Output of a DFT surrogate for materials that may not exist.

Cm B4C(010) on P63/mmc MoSe2(0001) | ML-r²SCAN+rVV10 with HSE06 band edges | valence offset (film less substrate) -0.70 eV